These calculated values have been blurred a little, so none is exact.

Modelling F on O's site next to a vacancy of O in HfSiO4 (I41/amd) with approximate HSE06, one finds that the metastable transition level below conduction band (0/-1) is 1.55 eV.
Evaluating the hole barrier from the lower sheet into the upper for a bilayer with MoxW1−xSe2 (x = 0.75) on top of PtSeS (remark: this method failed a lab check: barrier for holes) with approximate r2SCAN+rVV10 with HSE06 band edges gives -1.8 eV.
Result for the Ge/Si(110) heterojunction with In on an interfacial Ge or Si site (0.8×10¹⁴ per cm²), approximate r²SCAN level, segregation energy (from the interior of Si): -0.36 eV.
With the approximate PBE0 functional, the binding energy (positive if they attract) (Mg_Hf(-2) + N_O(+1) → Mg_Hf–N_O(-1)) for a nearest-neighbor Mg(Hf)–N(O) pair in monoclinic hafnium zirconate (HfZrO4) (Pc, an ordered alloy) works out to about 1.03 eV.
Approximate HSE06 predicts the partition energy (inside Si0.75Ge0.25 less inside Si) for Cl in an interfacial interstitial site of the Si0.75Ge0.25/Si(110) heterostructure (1.19×10¹⁴ per cm²) (remark: the alloy is an ordered stand-in) to be -0.10 eV.
The approximate HSE06 migration barrier (in all three dimensions) for migration of the Ga interstitial in fluorite-type calcium difluoride (q = +1) is about 1.2 eV.
Q: What is the approximate HSE06 transition level below conduction band (+1/0) for In on Hf's site next to Zr on Hf's site in monoclinic HfO2 (P21/c)? A: about 5.4 eV.
Applied to a nearest-neighbor Mg(Zn)–Mg(Zn) pair in wurtzite zinc monoxide, approximate HSE06 gives the binding energy (positive if they attract) (between neutral defects) as about -0.2 eV.
Approximate HSE06 + SOC | the ZnTe/MgS1−xTex (x = 0.5625) heterojunction, pseudomorphic on ZnTe(001) | electron barrier from the first layer into the second | about 0.05 eV
